Estimated by a model fitted to DFT

{"compound": "barium iodide (100) (Pnma)/titanium trisulfide (101) (P2_1/m) stack", "method": "ML-predicted r²SCAN+rVV10", "ideal work of separation [J/m²]": 0.27}
{"compound": "P4/mmm FePt(101) on I4/mmm Sr3Ti2O7(001)", "method": "ML-predicted r²SCAN+rVV10", "remark": "this method failed a lab check: work of separation", "ideal work of separation [J/m²]": 0.79}
{"compound": "Cmcm TaB(001) on C2/m TaAs2(10-1)", "method": "ML-predicted r²SCAN+rVV10", "ideal work of separation [J/m²]": 2.76}
{"compound": "gold(100) (Fm-3m)/Pt3Si(110) (C2/m) stack", "method": "ML-predicted r²SCAN+rVV10", "ideal work of separation [J/m²]": 2.72}
{"compound": "zinc metagermanate (0001) (R-3)/indium arsenide (111)A (F-43m) stack", "method": "ML-predicted r²SCAN+rVV10", "ideal work of separation [J/m²]": 0.78}
{"compound": "molybdenum diselenide (0001) (P6_3/mmc)/lead fluoride (111) (Fm-3m) stack", "method": "ML-predicted r²SCAN+rVV10", "ideal work of separation [J/m²]": 0.26}
{"compound": "platinum diselenide (0001) (P-3m1)/zirconia(111) (Fm-3m) stack", "method": "ML-predicted r²SCAN+rVV10", "remark": "this method failed a lab check: work of separation", "ideal work of separation [J/m²]": 0.56}
{"compound": "Pt2Si3(10-10) (P6_3/mmc)/Gd3BiO3(100) (C2/m) stack", "method": "ML-predicted r²SCAN+rVV10", "remark": "this method failed a lab check: work of separation", "ideal work of separation [J/m²]": 1.63}
{"compound": "CuAl(001) (C2/m)/SrP(10-10) (P-62m) stack", "method": "ML-predicted r²SCAN+rVV10", "remark": "this method failed a lab check: work of separation", "ideal work of separation [J/m²]": 1.72}
{"compound": "lanthanum lutetium oxide (100) (Pnma)/cesium auride (110) (Pm-3m) stack", "method": "ML-predicted r²SCAN+rVV10", "ideal work of separation [J/m²]": 0.85}
{"compound": "iridium(111) (Fm-3m)/NdPt2(100) (Fd-3m) stack", "method": "ML-predicted r²SCAN+rVV10", "ideal work of separation [J/m²]": 3.77}
{"compound": "zirconium disilicide (010) (Cmcm)/zirconia(110) (Fm-3m) stack", "method": "ML-predicted r²SCAN+rVV10", "remark": "this method failed a lab check: work of separation", "ideal work of separation [J/m²]": 2.02}
{"compound": "dysprosium dihydride (111) (Fm-3m)/zinc sulfide (0001)A (P6_3mc) [4H polytype] stack", "method": "ML-predicted r²SCAN+rVV10", "remark": "this method failed a lab check: work of separation", "ideal work of separation [J/m²]": 1.26}
{"compound": "lithium chloride (100) (Fm-3m)/osmium diphosphide (101) (Pnnm) stack", "method": "ML-predicted r²SCAN+rVV10", "ideal work of separation [J/m²]": 0.29}
{"compound": "P42/nmc HfO2(101) on R-3m RbHoO2(0001)", "method": "ML-predicted r²SCAN+rVV10", "ideal work of separation [J/m²]": 0.34}
{"compound": "CoGa(110) (Pm-3m)/palladium diarsenide (111) (Pa-3) stack", "method": "ML-predicted r²SCAN+rVV10", "ideal work of separation [J/m²]": 2.2}